Machine-learning estimates (not first-principles results)

InGaAs (In fraction 0.125)/SiGe (Ge fraction 0.875) interface, strained to GaAs (110) | ML-HSE06+SOC (remark: this method failed a lab check) | E$_c$(Si$_{0.125}$Ge$_{0.875}$) - E$_c$(In$_{0.125}$Ga$_{0.875}$As): 0.08 eV
CdSTe (Te fraction 0.6875)/ZnHgTe (Zn fraction 0.1875) interface, strained to Zn$_{0.1875}$Mg$_{0.8125}$Te (001) | ML-HSE06+SOC (remark: this method failed a lab check) | E$_c$(Zn$_{0.1875}$Hg$_{0.8125}$Te) - E$_c$(CdS$_{0.3125}$Te$_{0.6875}$): -0.56 eV
InAs0.5P0.5/Ge on GaAs(110) | ML-HSE06+SOC (remark: this method failed a lab check) | E$_c$(Ge) - E$_c$(InAs$_{0.5}$P$_{0.5}$): 0.27 eV
In$_{0.125}$Ga$_{0.875}$As$_{0.625}$Sb$_{0.375}$/InP interface, strained to InP (110) | ML-HSE06+SOC (remark: this method failed a lab check) | E$_c$(InP) - E$_c$(In$_{0.125}$Ga$_{0.875}$As$_{0.625}$Sb$_{0.375}$): 0.01 eV
GaSb/CdSSe (Se fraction 0.875) interface, strained to GaSb (110) | ML-HSE06+SOC (remark: this method failed a lab check) | E$_c$(CdS$_{0.125}$Se$_{0.875}$) - E$_c$(GaSb): -0.69 eV
ZnCdTe (Zn fraction 0.1875)/Zn$_{0.4375}$Cd$_{0.5625}$Se$_{0.1875}$Te$_{0.8125}$ interface, strained to ZnTe (001) | ML-HSE06+SOC (remark: this method failed a lab check) | E$_c$(Zn$_{0.4375}$Cd$_{0.5625}$Se$_{0.1875}$Te$_{0.8125}$) - E$_c$(Zn$_{0.1875}$Cd$_{0.8125}$Te): -0.08 eV
InGaAs (In fraction 0.4375)/AlGaAs (Al fraction 0.25) interface, strained to GaP (110) | ML-HSE06+SOC (remark: this method failed a lab check) | E$_c$(Al$_{0.25}$Ga$_{0.75}$As) - E$_c$(In$_{0.4375}$Ga$_{0.5625}$As): 0.46 eV
In0.5625Ga0.4375P/GaAs0.75P0.25 on Ge(110) | ML-HSE06+SOC (remark: this method failed a lab check) | E$_c$(GaAs$_{0.75}$P$_{0.25}$) - E$_c$(In$_{0.5625}$Ga$_{0.4375}$P): -0.05 eV
Ge0.90625Sn0.09375/AlAs on Si0.03Ge0.97(001) | ML-HSE06+SOC (remark: this method failed a lab check) | E$_c$(AlAs) - E$_c$(Ge$_{0.90625}$Sn$_{0.09375}$): 0.02 eV
InP/AlAsSb (Sb fraction 0.25) interface, strained to In$_{0.1875}$Ga$_{0.8125}$As (001) | ML-HSE06+SOC (remark: this method failed a lab check) | E$_c$(AlAs$_{0.75}$Sb$_{0.25}$) - E$_c$(InP): 0.38 eV
In$_{0.0625}$Ga$_{0.9375}$As$_{0.625}$Sb$_{0.375}$/In$_{0.1875}$Al$_{0.5625}$Ga$_{0.25}$As$_{0.4375}$Sb$_{0.5625}$ interface, strained to AlAs$_{0.55}$Sb$_{0.45}$ (001) | ML-HSE06+SOC (remark: this method failed a lab check) | E$_c$(In$_{0.1875}$Al$_{0.5625}$Ga$_{0.25}$As$_{0.4375}$Sb$_{0.5625}$) - E$_c$(In$_{0.0625}$Ga$_{0.9375}$As$_{0.625}$Sb$_{0.375}$): 0.61 eV
In$_{0.125}$Al$_{0.5}$Ga$_{0.375}$As/In$_{0.5}$Al$_{0.5}$As$_{0.5}$P$_{0.5}$ interface, strained to GaAs (001) | ML-HSE06+SOC (remark: this method failed a lab check) | E$_c$(In$_{0.5}$Al$_{0.5}$As$_{0.5}$P$_{0.5}$) - E$_c$(In$_{0.125}$Al$_{0.5}$Ga$_{0.375}$As): -0.09 eV